Estimated by a model fitted to DFT

compound & method & remark & work of separation [J/m²] \\
\hline
Fddd TiGe2(010) on R-3c AlF3(0001) & ML-predicted r2SCAN+rVV10 & this method failed a lab check: work of separation & 0.76 \\
B13C2(01-12) [R-3m] grown on BaSrTi2O6(100) [I4mm] [perovskite (110)] & ML-predicted r2SCAN+rVV10 & this method failed a lab check: work of separation & 2.6 \\
TaB(010) [Cmcm] grown on Ar(111) [Fm-3m] & ML-predicted r2SCAN+rVV10 & this method failed a lab check: work of separation & 0.31 \\
Cmcm TiSi2(021) on P4/mmm TaRu(101) & ML-predicted r2SCAN+rVV10 & - & 4.04 \\
Pm-3m Sc3InN(111) on Fm-3m CoSi2(111) & ML-predicted r2SCAN+rVV10 & - & 3.3 \\
I4/m Hf5Te4(110) on Fm-3m Pb(100) & ML-predicted r2SCAN+rVV10 & - & 0.85 \\
TiB2(0001) [P6/mmm] grown on Cu3TaS4(110) [P-43m] & ML-predicted r2SCAN+rVV10 & this method failed a lab check: work of separation & 2.84 \\
Au(001)/TiSi2(111) (C49 structure) & ML-predicted r2SCAN+rVV10 & this method has passed no lab check, and failed one on pairs that react & 2.25 \\
Ni3Ge(110) [Pm-3m] grown on WC(11-20) [P-6m2] & ML-predicted r2SCAN+rVV10 & - & 4.63 \\
SrSn(111) [Cmcm] grown on BaTiF6(11-20) [R-3m] & ML-predicted r2SCAN+rVV10 & this method failed a lab check: work of separation & 0.56 \\
Mo5Ge3(101) [I4/mcm] grown on Hf3Ge2(110) [P4/mbm] & ML-predicted r2SCAN+rVV10 & - & 4.21 \\
Cmcm TaB(010) on P-3m1 CaMg2N2(10-11) & ML-predicted r2SCAN+rVV10 & this method failed a lab check: work of separation & 1.85 \\
CaMg2Bi2(0001) [P-3m1] grown on MnTe(10-12) [P63/mmc] & ML-predicted r2SCAN+rVV10 & - & 0.66 \\
PdGa(110) [P213] grown on SrSn(010) [Cmcm] & ML-predicted r2SCAN+rVV10 & - & 1.7 \\
Ag3Sn(100) [Pmmn] grown on NdCd(110) [Pm-3m] & ML-predicted r2SCAN+rVV10 & - & 1.92 \\
Ge2As2Te5(0001) [P-3m1] grown on CuRhO2(11-20) [R-3m] & ML-predicted r2SCAN+rVV10 & - & 1.1 \\
ZrSi2(001) [Cmcm] grown on Cu(110) [Fm-3m] & ML-predicted r2SCAN+rVV10 & - & 3 \\
LaRu2(100) [Fd-3m] grown on CoGe(001) [C2/m] & ML-predicted r2SCAN+rVV10 & - & 3.83 \\
Ta2Se(001) [P4/nmm] grown on NiGe(001) [Pnma] & ML-predicted r2SCAN+rVV10 & - & 0.71 \\
Hf3Ge2(110) [P4/mbm] grown on PbS(110) [Fm-3m] & ML-predicted r2SCAN+rVV10 & this method failed a lab check: work of separation & 2.11 \\
Sr3Ti2O7(001) [I4/mmm] grown on CaGe2O5(010) [P-1] & ML-predicted r2SCAN+rVV10 & - & 0.6 \\
Pnnm Pd2B(010) on P4/mmm MnPt(110) & ML-predicted r2SCAN+rVV10 & - & 3.03 \\
I41md NbAs(101) on I-4 ZnAl2Te4(100) & ML-predicted r2SCAN+rVV10 & this method failed a lab check: work of separation & 1.39 \\
Na(100) [Im-3m] grown on SnO2(110) [P42/mnm] & ML-predicted r2SCAN+rVV10 & this method failed a lab check: work of separation & 1.59 \\
Ta(110)/PtSi(011) (MnP structure) & ML-predicted r2SCAN+rVV10 & this method has passed no lab check, and failed one on pairs that react & 3.8 \\
Pm-3m NdZn(110) on P4/mbm RbAlF4(001) & ML-predicted r2SCAN+rVV10 & this method failed a lab check: work of separation & 0.23 \\
Y(0001)/OsB2(210) (ruthenium diboride structure) & ML-predicted r2SCAN+rVV10 & this method has passed no lab check, and failed one on pairs that react & 3.87 \\
Al(111) [Fm-3m] grown on As(0001) [R-3m] & ML-predicted r2SCAN+rVV10 & - & 0.62 \\
Ba(110)/LiGaO2(010) (β-NaFeO2 structure) & ML-predicted r2SCAN+rVV10 & this method failed a lab check: a work of adhesion's change between two substrates & 1.68 \\
P-3m1 CaZn2P2(10-11) on P42/mmc PtS(110) & ML-predicted r2SCAN+rVV10 & - & 1.44 \\
Fd-3m LaRh2(110) on Pnma GdAlO3(100) & ML-predicted r2SCAN+rVV10 & this method failed a lab check: work of separation & 1.88 \\
RbErS2(10-11) [R-3m] grown on RaF2(111) [Fm-3m] & ML-predicted r2SCAN+rVV10 & - & 0.74 \\